Output of a DFT surrogate for known or invented materials.

Compound, Symmetry, System, Method, Remark, Transition level ε(+1/0) measured from the VBM [eV]
tetragonal BeAu2O4, I41/a, gold-on-beryllium antisite, ML-r²SCAN with HSE06 band edges, further charges may be stable, 1.4
monoclinic CuSi2P3, Cc, copper self-interstitial, ML-r²SCAN with HSE06 band edges, further charges may be stable, 0.9
tetragonal zinc germanium phosphide (ZnGeP2), I-42d, phosphorus-on-germanium antisite, ML-r²SCAN with HSE06 band edges, further charges may be stable, 1.6
triclinic Cs3RbPb2Si2, P-1, vacancy on the cesium sublattice, ML-r²SCAN with HSE06 band edges, further charges may be stable, 0.1
monoclinic NaPbB5O9, P21/c, lead-on-oxygen antisite, ML-DD-RSH-CAM, further charges may be stable, 4.7
monoclinic lithium holmium tetraphosphate (LiHoP4O12), C2/c, vacancy on the phosphorus sublattice, ML-r²SCAN with HSE06 band edges, further charges may be stable; 4f levels left out, 2.3
orthorhombic Ba2MgAs2, Cmc21, arsenic-site carbon, ML-HSE06, further charges may be stable, 0.2
cubic MgSi7P4N6, F-43m, silicon self-interstitial, ML-DD-RSH-CAM, further charges may be stable, 2.7
CdBaTe2, I-42d, Te on Cd's site, ML-HSE06, further charges may be stable, 0.5
tetragonal CaMnTe2, P-4m2, calcium-on-manganese antisite, ML-r²SCAN with HSE06 band edges, further charges may be stable, 0.1
MgC2O4, Pmna, F on O's site, ML-r²SCAN with HSE06 band edges, further charges may be stable, 2.9
Ca4Sb2O, I4/mmm, Cl on O's site, ML-r²SCAN+rVV10 with HSE06 band edges, further charges may be stable, 1.6
tetragonal AlCuOS, P4/nmm, aluminum-on-copper antisite, ML-HSE06, further charges may be stable, 1.3
ScZr3N5, P21/m, interstitial Zr, ML-r²SCAN with HSE06 band edges, further charges may be stable, 1.4
orthorhombic HfV2MoO10, Pmn21, vacancy on the vanadium sublattice, ML-r²SCAN with HSE06 band edges, further charges may be stable, 1.7
tetragonal MgHgZn2Se4, I-42m, zinc-site aluminum, ML-r²SCAN+rVV10 with HSE06 band edges, further charges may be stable, 2.0
monoclinic yttrium niobate (YNbO4), C2/c, yttrium-site zirconium, ML-r²SCAN with HSE06 band edges, further charges may be stable, 4.3
rhombohedral zinc chromate (ZnCrO4), R3m, oxygen self-interstitial, ML-HSE06, further charges may be stable, 1.3
orthorhombic strontium hafnate, Pnma, hafnium self-interstitial, ML-r²SCAN with HSE06 band edges, further charges may be stable, 5.3
orthorhombic CsCdV3O9, Pnma, cadmium-on-cesium antisite, ML-HSE06, further charges may be stable, 3.0
tetragonal LiSrCdInSe4, I-4, lithium-on-indium antisite, ML-r²SCAN+rVV10 with HSE06 band edges, further charges may be stable, 0.5
orthorhombic ruthenium sesquisilicide (Ru2Si3), Pbcn, hydrogen at an interstitial site, ML-HSE06, further charges may be stable, 1.1
MgCdTe2, R3m, Mn on Mg's site, ML-HSE06, further charges may be stable, 0.0
monoclinic C12H14CaN2O8, C2/m, oxygen-site iodine, ML-HSE06, further charges may be stable, 2.5
Sr2ScGaS5, Cmc21, Mg on Sc's site, ML-r²SCAN with HSE06 band edges, further charges may be stable, 0.5
rhombohedral Sr3Sc4O9, R-3m, vacancy on the strontium sublattice, ML-r²SCAN with HSE06 band edges, further charges may be stable, 0.5
triclinic CaZrGeO5, P-1, oxygen-site nitrogen, ML-DD-RSH-CAM, further charges may be stable, 3.3
orthorhombic Ag2(OH)Cl, Pnma, vacancy on the chlorine sublattice, ML-DD-RSH-CAM, further charges may be stable, 2.8
tetragonal Ag2BeSnSe4, I-4, silver-site cadmium, ML-r²SCAN+rVV10 with HSE06 band edges, further charges may be stable, 1.4
cubic NaOsF6, Fm-3m, sodium-site oxygen, ML-HSE06, further charges may be stable, 1.4
triclinic La4Ti3O12, P1, vacancy on the titanium sublattice, ML-HSE06, further charges may be stable, 1.2
monoclinic Rb2USnS4, P2/m, hydrogen at an interstitial site, ML-HSE06, further charges may be stable, 0.9